1. B6H10S2 in P21/c: ML-r2SCAN+rVV10 mean electron mass 2.06 electron masses
2. CuCo2Fe3(CaO4)6 in R3: ML-r2SCAN+U mean electron mass 8.5 electron masses
3. (0 3 1) (AsO)F·4HF surface in Cc: ML-r2SCAN+rVV10 surface energy 0.20 J/m²
4. LaY3Hf3MgN8 in P2/m: ML-r2SCAN meta-GGA estimated band gap 0.00 eV